Formula  Space group  Case  Functional  Result
Rb<sub>3</sub>PaNp<sub>2</sub>O<sub>9</sub>  P-3m1  -  ML-r2SCAN meta-GGA  effective mass (holes) 8 m0
SnTe<sub>2</sub>  P-3m1  (11-21) slab  ML-r2SCAN+rVV10  surface energy σ 0.3 J/m2
Fe in the Ag matrix (T = 550 K)  -  -  ML-r2SCAN meta-GGA  Gibbs free energy of grain boundary segregation -0.1 eV
CuMg14CoO16  Pmmm  -  ML-GW (G0W0 from r2SCAN)  estimated E<sub>g</sub> 1.7 eV
MgPtFe  P6<sub>3</sub>/mmc  -  ML-r2SCAN meta-GGA  estimated E<sub>g</sub> 0.0 eV
Zr<sub>4</sub>InPt  Cmmm  -  ML-r2SCAN meta-GGA  E<sub>f</sub> -0.5 eV/atom
HoNb<sub>2</sub>Al<sub>5</sub>InCu  P4/mmm  -  ML-r2SCAN meta-GGA  shear modulus 79 GPa
cotunnite-type MgH<sub>2</sub>  -  -  ML-r2SCAN meta-GGA  clamped-ion dielectric permittivity ε(∞) 4.0